| crystal | functional | remark | Schottky barrier to the conduction band [eV] |
|---|---|---|---|
| film of YIn3 on Si(111), with interfacial Ga | ML-r²SCAN with HSE06 band edges | this method failed a lab check | 0.44 |
| film of TiRe on GaN(0001) | ML-r²SCAN with HSE06 band edges | this method failed a lab check | 0.30 |
| film of NiZn on 3C-SiC(001) | ML-r²SCAN with HSE06 band edges | this method failed a lab check | 0.64 |
| IrO2 on O-terminated diamond(001) | ML-r²SCAN with HSE06 band edges | this method failed a lab check | 3.14 |
| film of V5Si3 on AlN(0001) | ML-r²SCAN with HSE06 band edges | this method failed a lab check | 2.40 |
| film of CaGe on c-BN(001) | ML-r²SCAN with HSE06 band edges | this method failed a lab check | 2.91 |
| film of RuB2 on Si(001), with interfacial Ga | ML-r²SCAN with HSE06 band edges | this method failed a lab check | 0.58 |
| film of Ti5Sn3 on InGaP2(001) | ML-r²SCAN with HSE06 band edges | this method failed a lab check | 0.82 |
| film of Hf3Rh5 on diamond(110) | ML-r²SCAN with HSE06 band edges | this method failed a lab check | 4.30 |
| film of CaGe2 on CdTe(110) | ML-r²SCAN with HSE06 band edges | this method failed a lab check | -0.13 |
| film of NiGa on Ga2AsSb(110) | ML-r²SCAN with HSE06 band edges | this method failed a lab check | 0.13 |
| film of RhGa on 3C-SiC(110) | ML-r²SCAN with HSE06 band edges | this method failed a lab check | 0.78 |
| WN on Si(111), with segregated Cl | ML-r²SCAN with HSE06 band edges | this method failed a lab check | 0.32 |
| film of NbS on AlGaN2(10-10) | ML-r²SCAN with HSE06 band edges | this method failed a lab check | 1.66 |
| film of WP2 on GaP(001) | ML-r²SCAN with HSE06 band edges | this method failed a lab check | 1.20 |
| film of Hf2Si on β-Ga2O3(100) | ML-r²SCAN with HSE06 band edges | this method failed a lab check | 0.07 |
| film of GdSi on O-terminated diamond(111) | ML-r²SCAN with HSE06 band edges | this method failed a lab check; 4f levels left out | 3.01 |
| film of Ti3Ga on CdTe(110) | ML-r²SCAN with HSE06 band edges | this method failed a lab check | -0.07 |
| film of Hf5Si3 on Si(001), with interfacial Se | ML-r²SCAN with HSE06 band edges | this method failed a lab check | 0.27 |
| film of ZrGa2 on N-terminated diamond(111) | ML-r²SCAN with HSE06 band edges | this method failed a lab check | 1.08 |
| film of YRh on Ga2AsP(001) | ML-r²SCAN with HSE06 band edges | this method failed a lab check | 0.77 |
| film of NiP on AlN(0001) | ML-r²SCAN with HSE06 band edges | this method failed a lab check | 2.43 |
| HfNi2Ga on Si(110) | ML-r²SCAN with HSE06 band edges | this method failed a lab check | 0.43 |
| film of Ta3Sb on InGaP2(001) | ML-r²SCAN with HSE06 band edges | this method failed a lab check | 0.84 |